Calculated results with some random noise added

Formula & Symmetry & Case & Method & Remark & Result \\
\hline
4H-SiC & - & C on Si's site next to F on C's site & approximate HSE06 & - & energy lowering upon pairing, C_Si(0) + F_C(+1) → C_Si–F_C(+1) 1.29 eV \\
tetragonal SrTiO3 & - & Na_Sr-Nb_Ti complex & approximate HSE06 & sensitive to the host's soft mode; the perfect host can distort, which the reference lacks & pair binding energy for a Fermi level at the conduction band's bottom -0.16 eV \\
bixbyite In2O3 & - & aluminum substituting for indium next to gallium on the indium site & approximate HSE06 & - & equilibrium binding energy at the host's own trapped hole's level 0.03 eV \\
theta-Al2O3 & C2/m & one Ga atom in place of a host Al atom paired with a single F atom replacing O at nearest-neighbour distance & approximate HSE06 & - & transition level for +1/-1 relative to the VBM 4.77 eV \\
α-quartz SiO2 & - & As on Si's site next to As on Si's site & approximate HSE06 & the host may rearrange around As_Si–As_Si(0) & neutral binding energy 1.84 eV \\
zinc-blende GaP & - & Mg_Ga-Mg_Ga pair & approximate HSE06 & - & binding energy (Fermi level at mid-gap) -0.27 eV \\
β-Ga2O3 & - & Be_Ga-In_Ga complex & approximate HSE06 & - & energy gain upon Be_Ga(+1) + In_Ga(0) → Be_Ga–In_Ga(+1) 0.45 eV \\
InGaZnO4 & P2/m & substitutional N on the O sublattice next to a vacancy on the O site, an ordered alloy & approximate HSE06 & - & transition level above valence band (+1/-1) 3.01 eV \\